- SrAg12 (space group I4/mmm), (107) face: ML-RPBE adsorption energy of H by RPBE 0.0 eV
- WAl2C2 (space group P-6m2), (21-30) face: an ML model of the study of adsorption in HSE06+D4 (starting from r2SCAN's structures) adsorption energy of H by HSE06+D4 -1.1 eV
- NiSbSe (space group P213), (110) surface: ML-RPBE adsorption energy of O by RPBE 1.2 eV
- Ti3GeN2 (space group P6_3/mmc), (10-10) face: an ML model of the study of adsorption in HSE06 (starting from r2SCAN's structures) adsorption energy of OH by HSE06 -1.2 eV
- TlPd2Se3 (space group P-3m1), (0001) face: an ML model of the study of adsorption in HSE06+D4 (starting from r2SCAN's structures) adsorption energy of F by HSE06+D4 1.0 eV
- Ba3Ti2O6 (space group I4/mmm), (110) surface: an ML model of the study of adsorption in HSE06+D4 (starting from r2SCAN's structures) adsorption energy of CO by HSE06+D4 -1.6 eV
- Pd6AuAl (space group Cmcm), (101) face: ML-RPBE adsorption energy of H by RPBE -0.4 eV
- CsPd3Si (space group P4mm), (111) face: ML-RPBE adsorption energy of O by RPBE -0.2 eV
- Sc15Ti7Al13C28 (space group R3), (0001) face: ML-RPBE adsorption energy of C by RPBE 2.9 eV
- Mg6VBi3N (space group P63mc), (11-20) surface: ML-RPBE adsorption energy of H by RPBE -0.4 eV
- FeCo2Cu2Sn2Ru (space group Cmmm), (201) face: ML-RPBE adsorption energy of H by RPBE -0.5 eV
- Pd6Cu2Au (space group Fmmm), (101) face: ML-RPBE adsorption energy of H by RPBE -0.4 eV
- In4NiGe (space group P4/nbm), (221) surface: an ML model of the study of adsorption in HSE06 (starting from r2SCAN's structures) adsorption energy of CO by HSE06 -1.1 eV
- NiRuIr2 (space group Pmmm), (001) face: ML-RPBE adsorption energy of C by RPBE 1.6 eV
- ScInAl2O6 (space group P2_1/m), (12-1) face: an ML model of the study of adsorption in HSE06+D4 (starting from r2SCAN's structures) adsorption energy of F by HSE06+D4 0.3 eV
- CaAg8Al4 (space group I4/mmm), (100) face: ML-RPBE adsorption energy of O by RPBE -1.0 eV